Estimates, from a fitted model

For each compound: ML-estimated lattice constant a [nm]; ML-estimated Knoop hardness [GPa]; ML-estimated T_m [kelvins]; ML-estimated atomic volume [Å³]; ML-estimated Debye temperature Θ_D [kelvins]
Ti0.7424B0.1856Al1.048W0.024 (P4/mmm): 0.4070 5.4 1741 15.13 590
CuPd4Sb10Ga2 (Im-3): 0.930 4.83 862 22.6 220
NH4Fe4O6Br (P6/mmm): 0.6293 3.09 1001 11.27 360
SmCd6Ru4 (I-42m): 0.932 3.93 1279 18.73 240
CeZr3B (Pm-3m): 0.4688 4.62 1619 21.4 270
Mg2.8Si3Ni0.2Cr2O12 (Ia-3d): 1.189 14.8 2109 9.78 750
BaLi1.9Cd11.1 (Fm-3c): 1.217 2.06 811 22.8 210
Gd1.25Dy0.75AgGe2 (P4/mbm): 0.735 3.47 1708 21.5 280
Sr3CrN1.5P1.5H0.22 (P63/m): 0.836 4.54 1524 21.6 300
Ti2.8Zr0.2SiC2 (P6_3/mmc): 0.3098 3.99 2530 12.20 760
ScOs4P2 (P4_2/mnm): 0.803 11.1 2162 14.25 330
Cr2Si3Ni3O12 (Ia-3d): 1.070 14.7 1978 9.63 690
CsO0.6Te1.4 (I4/mmm): 0.767 1.33 820 37.0 120
Ho3AgGeS7 (P6_3): 0.951 4.57 1497 20.6 280
Cr3Ru (Pm-3n): 0.4570 7.4 1788 12.63 490
TiSn4Se (P6_222): 0.5815 2.57 1027 22.9 250